Output of a DFT surrogate for known or invented materials:

When the Au1 Ca1 Ga1 Mg6 Rh1(011) surface in Pma2 is calculated with ML-r²SCAN, the WF is 3.25 eV.

We ran ML-r²SCAN on the Mg2 Sn1 Y2(011) surface in Immm and found that its WF is 3.35 eV.

When the Ag2 Ca1(061) surface in Cmmm is calculated with ML-PBEsol, the WF is 3.26 eV.

When the N8 Ta3 Ti2 W2(10$\bar{1}$0) surface in P$\bar{6}$m2 is calculated with ML-r²SCAN, the WF is 4.49 eV.

We ran ML-r²SCAN on the (101) surface of CeRh2GeSi in I4mm and found that its WF is 3.47 eV.

When the (001) surface of HfAu4Zn in C2/m is calculated with ML-r²SCAN, the WF is 4.57 eV.

When the N4 Nb2 Ta1(100) surface in I4/mmm is calculated with ML-r²SCAN, the WF is 3.46 eV.

When the Mg1 Sc2 Si2(100) surface in P4/mbm is calculated with ML-r²SCAN, the WF is 3.96 eV.

When the Au1 Sr3(150) surface in Cmcm is calculated with ML-r²SCAN, the WF is 2.62 eV.

We ran ML-r²SCAN on the Al5 Co3 Sm4(001) surface in Amm2 and found that its WF is 2.99 eV.

We ran ML-r²SCAN on the Bi2 Hf5 Zr2(100) surface in C2/m and found that its WF is 3.66 eV.

We ran ML-r²SCAN on the Al2 Ga1 Pd1(10$\bar{1}$) surface in P2$_{1}$/m and found that its WF is 4.34 eV.

When the Ag2 Ga1 Y1(110) surface in Cmcm is calculated with ML-r²SCAN, the WF is 3.49 eV.

We ran ML-r²SCAN on the Mg1 Y3(112) surface in Immm and found that its WF is 3.42 eV.

We ran ML-r2SCAN+rVV10 on the As2 C1 Ta2(0001) surface in R$\bar{3}$m and found that its WF is 5.46 eV.

We ran ML-r²SCAN on the Co1 Pt2 Te4(110) surface in Fd$\bar{3}$m and found that its WF is 4.90 eV.